Estimated by a model fitted to DFT

bixbyite Y2O3, O on the Y site paired with substitutional Te on the O sublattice by estimated HSE06 → reaction energy gain for O_Y(+1) + Te_O(0) → O_Y–Te_O(+1) 2.69 eV
HfZrO4 [Pc], substitutional W on the Hf sublattice paired with a missing O atom, an ordered alloy by ML-predicted HSE06 (remark: shallow levels aren't counted) → ε(+3/+2) referenced to the valence band edge 3.12 eV
CaF2 [Fm-3m], substitutional Zn on the Ca site in the first coordination shell of O on the F sublattice by surrogate HSE06 (remark: shallow levels aren't counted) → ε(+1/0) − E_V 2.3 eV
β-Si3N4, nearest-neighbor pair of a Be atom at an interstitial site and substitutional Sn on the Si sublattice by ML-HSE06 (remark: shallow levels aren't counted) → transition level below conduction band (0/-2) 0.95 eV
θ-Al2O3, substitutional Sc impurity at the Al site adjacent to a vanadium interstitial by ML-estimated HSE06 (remark: shallow levels aren't counted) → donor level (0/+) above E_v 4.94 eV
h-BN [P63/mmc], C_N-Co_i complex by ML-HSE06 → binding energy (positive if they attract) (C_N(0) + Co_i(+1) → C_N–Co_i(+1)) 2.26 eV
alpha-GaN, Co_i-F_i pair by ML-predicted HSE06 (remark: shallow levels aren't counted) → transition level above valence band (+2/+1) 0.61 eV
zincite (ZnO), nearest-neighbor pair of P in place of one O atom and B in place of one Zn atom by estimated HSE06 → binding energy evaluated at the valence band's top 0.56 eV
3C-SiC [F-43m], Si vacancy beside a Cl_C substitution by surrogate HSE06 → energy gain upon Cl_C(+3) + v_Si(-1) → Cl_C–v_Si(+2) 4.39 eV
CuAu-I ordered InGaAs2 [P-4m2], interstitial Fe next to interstitial vanadium (V, which isn't a vacancy), an ordered alloy by ML-estimated hybrid DFT (HSE06) → pairing energy (neutral pair from neutral constituents, positive means attraction) 0.43 eV
wurtzite AlN [P63mc], nearest-neighbour pair of the Cl_N substitutional defect and Mn at a site normally held by Al by ML-predicted HSE06 → neutral binding energy 3.99 eV
α-quartz SiO2, first-neighbour pair formed by the O vacancy and a single P atom replacing O by ML-predicted HSE06 → binding energy (positive if they attract) (Fermi level at the conduction band's bottom) 0.79 eV
zinc-blende InP [F-43m], Hf on In's site next to interstitial Ni by ML-predicted HSE06 (remark: shallow levels aren't counted) → E(+2/+1) − E_VBM 0.05 eV
monoclinic HfO2, complex of a Be interstitial and a Li_i interstitial by ML-predicted HSE06 (remark: shallow levels aren't counted) → transition level above valence band (+3/+1) 4.07 eV
quartz-type GeO2, Be substituting for Ge immediately neighbouring an empty O lattice site by estimated HSE06 → energy released by the reaction Be_Ge(-1) + v_O(0) → Be_Ge–v_O(-1) 1.98 eV
GaSb [F-43m], La migration by the vacancy mechanism, zinc-blende, on Ga's site, paired with a vacancy of Ga, charge -3 by ML-estimated HSE06 → migration enthalpy 2.28 eV
ZnS [F-43m], Ni migration by the interstitial mechanism, zinc-blende, charge +2 by ML-r2SCAN → activation energy for migration 0.74 eV
InGaZnO4 [P2/m], Nb on Ga's site next to Re on Zn's site, an ordered alloy by ML-HSE06 (remark: shallow levels aren't counted) → energy of the +2/+1 transition above the valence band top 2.97 eV
SnO [P4/nmm], interstitial carbon diffusion, tetragonal, charge 0 by surrogate r2SCAN → migration barrier 1.25 eV
hafnon, HfSiO4, Mg occupying one Si site as a nearest neighbour of Re on the Hf sublattice by surrogate HSE06 (remark: shallow levels aren't counted) → ε(+3/+1) referenced to the valence band edge 0.28 eV
monoclinic ZrO2, substitutional Zn on the Zr site directly beside a single O vacancy by ML-estimated HSE06 (remark: shallow levels aren't counted) → thermodynamic 0/-2 level above the valence band 4.29 eV
2H-WS2 [P63/mmc], substitutional Mo on the W site in the first coordination shell of Si substituting for S by surrogate HSE06 → binding energy (positive if they attract) (Mo_W(0) + Si_S(0) → Mo_W–Si_S(0)) 0.04 eV
rutile SnO2, first-neighbour pair formed by the Be-on-Sn substitution and the Al-on-Sn substitution by ML-estimated HSE06 → binding energy, neutral complex from neutral partners 1.06 eV
LiTaO3, -1 state of N on interstitial sites, rhombohedral by ML-predicted HSE06 → kinetic barrier to long-range diffusion 1.21 eV